crystal, space group, case, method, result
MgMo2O7, R-3, at 300 K, ML-r2SCAN, isotopically pure lattice thermal conductivity 1.31 W/(m K)
K₂BeGeTe₄, C2/c, -, ML-r2SCAN+rVV10, mean lattice thermal conductivity with one isotope of each element at 300 K by the Boltzmann equation in r2SCAN 0.51 W/(m K)
Li₂Tl₂US₄, P2₁2₁2₁, -, ML-r2SCAN, mean lattice thermal conductivity with one isotope of each element at 300 K by the Boltzmann equation in r2SCAN 0.59 W/(m K)
HgZnSi₂As₃P, Pc, temperature: 300, ML-r2SCAN, mean lattice thermal conductivity with one isotope of each element at 300 K by the Boltzmann equation in r2SCAN 4.4 W/(m K)
MnZrO4, I41md, temperature: 300, ML-r2SCAN, mean lattice thermal conductivity with one isotope of each element at 300 K by the Boltzmann equation in r2SCAN 9.7 W/(m K)
MgAsPSe6, C2/c, at 300 K, ML-r2SCAN, isotopically pure lattice thermal conductivity 1.36 W/(m K)
RbYGeS4, P21, -, ML-r2SCAN, mean lattice thermal conductivity with one isotope of each element at 300 K by the Boltzmann equation in r2SCAN 1.03 W/(m K)
PtTi₂O₆, Cmmm, T/K = 300, ML-r2SCAN, isotopically pure lattice thermal conductivity 12.8 W/(m K)
NiTeO₄, Cmmm, T/K = 300, ML-r2SCAN, isotopically pure lattice thermal conductivity 30.0 W/(m K)
KYbSiS₄, P2₁, -, ML-r2SCAN+rVV10, mean lattice thermal conductivity with one isotope of each element at 300 K by the Boltzmann equation in r2SCAN 1.06 W/(m K)
B₉C₃F₁₅, R-3, T/K = 300, ML-r2SCAN, isotopically pure lattice thermal conductivity 2.34 W/(m K)
K₂GeTe₃, P2₁/c, temperature: 300, ML-r2SCAN+rVV10, mean lattice thermal conductivity with one isotope of each element at 300 K by the Boltzmann equation in r2SCAN 0.35 W/(m K)